Calculated results with some random noise added

Compound & Symmetry & System & Method & Remark & Result \\
\hline
baddeleyite-type hafnium(IV) oxide & - & Lu_Hf–W_Hf & approximate HSE & - & binding energy of the complex (neutral defects, positive if bound) 3.63 eV \\
wurtzite zinc monoxide & - & vacancy-assisted diffusion of substitutional sulfur on oxygen sites, q = 0 & approximate r²SCAN & In r2SCAN, at the highest saddle, a mostly filled level lies 0.18 eV above the host's conduction edge, so with that method's gap the defect may not hold this charge there & migration energy barrier Em parallel to the (0 0 1) plane 2.49 eV \\
h-boron nitride & - & V_B–V_N & approximate HSE & the host may rearrange around v_B–v_N(-2) & ε(2-/-) − Ev 3.37 eV \\
cubic yttrium sesquioxide & - & Hf_Y–Si_Y & approximate HSE & - & ε(0/2+) − Ev 4.7 eV \\
elemental silicon-I & - & S_Si–Si_i & approximate HSE & S_Si–Si_i(0) has rearranged away from the named sites & binding energy of the complex (neutral defects, positive if bound) 4.4 eV \\
α-aluminum(III) oxide & - & Mg_Al–Si_Al & approximate HSE & - & binding energy of the complex (Mg_Al′ + Si_Al′ ⇌ (Mg_Al–Si_Al)′′, positive if bound) -0.11 eV \\
cubic diindium trioxide & - & Sn_In–V_O & approximate HSE & - & binding energy of the complex (neutral defects, positive if bound) -0.16 eV \\
β-gallium sesquioxide & - & C_O–Mg_Ga & approximate HSE & C_O–Mg_Ga(+5) has rearranged away from the named sites; C_O–Mg_Ga(+5) may not be converged; the host may rearrange around C_O–Mg_Ga(+3); the host may rearrange around C_O–Mg_Ga(+5) & ε(3+/5+) − Ev 2.16 eV \\
GaN & P63mc & Si migration by the interstitial mechanism, wurtzite, charge +4 & approximate r²SCAN & In r2SCAN another form that isn't compact lies up to 0.1 eV below the one that the barrier counts from & migration energy barrier Em parallel to the (0 0 1) plane 1.71 eV \\
rutile titanium(IV) oxide & - & Al_Ti–Mg_Ti & approximate HSE & sensitive to the host's soft mode & binding energy of the complex (Al_Ti′ + Mg_Ti′′ ⇌ (Al_Ti–Mg_Ti)′′′, positive if bound) -0.37 eV \\
cubic diamond (carbon) & - & P_C–P_C & approximate HSE & P_C–P_C(0) has rearranged away from the named sites; the host may rearrange around P_C–P_C(0) & ε(0/2+) − Ev 2.75 eV \\
fluorite-type calcium difluoride & - & vacancy-assisted diffusion of substitutional aluminum on calcium sites, q = -1 & approximate r²SCAN & - & Em (3D) 1.62 eV \\
rutile SnO2 & P42/mnm & Al on Sn's site next to In on Sn's site & approximate HSE & Al_Sn–In_Sn(+2) can rearrange into a lower defect; the host may rearrange around Al_Sn–In_Sn(+2); the host may rearrange around Al_Sn–In_Sn(+1) & Ec − ε(+/2+) 3.19 eV \\
4H-carborundum & - & C_Si–O_i & approximate HSE & C_Si–O_i(+3) can rearrange into a lower defect; the host may rearrange around C_Si–O_i(+3); C_Si–O_i(+1) can rearrange into a lower defect; C_Si–O_i can rearrange into a lower defect & ε(+/3+) − Ev -0.04 eV \\
diamond-cubic germanium & - & O_i migration, q = 0 & approximate HSE & At the highest saddle the closed shell isn't the lowest electronic state & Em (3D) 2.73 eV \\
zircon-type hafnium(IV) silicate & - & As_i migration, q = +3 & approximate r²SCAN & - & Em (3D) 1.41 eV \\
ordered Hf0.5Zr0.5O2 & Pc, No. 7 & Sr_Hf–H_i, ordered mixed crystal & approximate HSE & the host may rearrange around Sr_Hf–H_i(+2); the host may rearrange around Sr_Hf–H_i(+1) & ε(+/2+) − Ev 0.75 eV \\
α-quartz silicon(IV) oxide & - & B_Si–C_O & approximate HSE & - & ε(2-/-) − Ev 6.95 eV \\
indium gallium zinc oxide (InGaZnO4) & P2/m, No. 10 & Hf_In–Zn_Ga, ordered mixed crystal & approximate HSE & - & binding energy of the complex (Fermi energy at the conduction band edge, positive if bound) 0.58 eV \\
monoclinic zirconium(IV) oxide & - & Ca_Zr–N_O & approximate HSE & Ca_Zr–N_O(+5) may not be converged; the host may rearrange around Ca_Zr(0) & binding energy of the complex (Ca_Zr^× + N_O^••••• ⇌ (Ca_Zr–N_O)^•••••, positive if bound) 0.96 eV \\
rutile germanium(IV) oxide & P4_2/mnm, No. 136 & Al_Ge–Ga_Ge & approximate HSE & the host may rearrange around Al_Ge–Ga_Ge(+1) & binding energy of the complex (Fermi energy at the valence band edge, positive if bound) 0.48 eV \\
hexagonal lanthanum sesquioxide & P-3m1, No. 164 & N_O–N_O & approximate HSE & a level of N_O–N_O may be missing & binding energy of the complex (Fermi energy at mid-gap, positive if bound) 1.06 eV \\
zinc telluride (ZnTe) & F-43m, No. 216 & Cl_Te–Cl_Te & approximate HSE & the host may rearrange around Cl_Te–Cl_Te(0) & binding energy of the complex (neutral defects, positive if bound) 2.46 eV \\